{"formula": "Al2Cu2IrNiTi2", "sg": "No. 115", "xc": "ML-DFT (r2SCAN)", "sunlight absorbed by an opaque piece [%]": 48.2}
{"formula": "Ag5Ni15TiSc6Ge5", "sg": "No. 65", "xc": "ML-DFT (r2SCAN)", "sunlight absorbed by an opaque piece [%]": 40.3}
{"formula": "Mo2CuGa5", "sg": "P-4m2", "xc": "ML-DFT (r2SCAN)", "sunlight absorbed by an opaque piece [%]": 51.8}
{"formula": "Al5CoTa", "sg": "No. 123", "xc": "ML-DFT (r2SCAN)", "sunlight absorbed by an opaque piece [%]": 44.1}
{"formula": "FeV2Mn5Zr2", "sg": "No. 123", "xc": "ML-DFT (r2SCAN)", "sunlight absorbed by an opaque piece [%]": 43.3}
{"formula": "Al4LaYSi2", "sg": "No. 187", "xc": "ML-DFT (r2SCAN)", "sunlight absorbed by an opaque piece [%]": 38.7}
{"formula": "AlSc4Sb2", "sg": "No. 8", "xc": "ML-DFT (r2SCAN)", "sunlight absorbed by an opaque piece [%]": 53.0}
{"formula": "RuNiPt2", "sg": "P4/mmm", "xc": "ML-DFT (r2SCAN)", "sunlight absorbed by an opaque piece [%]": 21.3}